Surrogate-model predictions

ML-HSE06 run on 4H-carborundum, substitutional nickel on the carbon site next to the carbon vacancy (Ni_{C}–V_{C}) finished: E_bind (positive if bound) for Ni_{C}^{×} + V_{C}^{×} -> (Ni_{C}–V_{C})^{×} = 2.75 eV
ML-predicted HSE06 run on wurtzite AlN (P63mc), interstitial Cr next to interstitial K finished: E_bind (positive if bound) for Cr_{i}^{•} + K_{i}^{•} -> (Cr_{i}–K_{i})^{••} = -0.26 eV
estimated HSE06 run on rhombohedral lanthanum aluminum oxide, substitutional niobium on the lanthanum site next to the lanthanum vacancy (Nb_{La}–V_{La}) finished: E_bind (positive if bound) for Fermi energy at the conduction band edge = -0.14 eV
ML-predicted HSE06 run on baddeleyite-type hafnium dioxide, substitutional aluminum on the hafnium site next to substitutional lutetium on the hafnium site (Al_{Hf}–Lu_{Hf}) finished: E_bind (positive if bound) for neutral defects = 1.52 eV
surrogate HSE06 run on bixbyite indium sesquioxide, substitutional tellurium on the oxygen site next to the fluorine interstitial (Te_{O}–F_{i}) finished: E_bind (positive if bound) for Te_{O}^{••••••} + F_{i}′ -> (Te_{O}–F_{i})^{•••••} = 2.48 eV
ML-predicted HSE06 run on indium gallium zinc oxide (P2/m), substitutional lithium on the indium site next to substitutional titanium on the gallium site (Li_{In}–Ti_{Ga}), modeled as an ordered alloy finished: E_bind (positive if bound) for Fermi energy at mid-gap = 0.8 eV
surrogate HSE06 run on indium(III) phosphide, substitutional barium on the indium site next to substitutional fluorine on the phosphorus site (Ba_{In}–F_{P}) (remark: shallow levels aren't counted) finished: charge-state transition level (-/0) referenced to the VBM = 1.2 eV
ML-predicted HSE06 run on A-type lanthanum(III) oxide, substitutional scandium on the lanthanum site next to substitutional yttrium on the lanthanum site (Sc_{La}–Y_{La}) finished: E_bind (positive if bound) for neutral defects = 0.14 eV
ML-predicted HSE06 run on gallium(III) antimonide, substitutional arsenic on the gallium site next to substitutional bromine on the antimony site (As_{Ga}–Br_{Sb}) finished: E_bind (positive if bound) for As_{Ga}^{×} + Br_{Sb}^{×} -> (As_{Ga}–Br_{Sb})^{×} = 0.9 eV
surrogate HSE06 run on ZnTe (F-43m), W migration by the interstitial mechanism, zinc-blende, charge +2 finished: migration barrier = 1.3 eV
ML-predicted r²SCAN run on aluminium arsenide, interstitial tantalum diffusion, q = +2 finished: migration barrier = 2.02 eV
surrogate r²SCAN run on gallium(III) arsenide, interstitial hafnium diffusion, q = +2 finished: migration barrier = 1.68 eV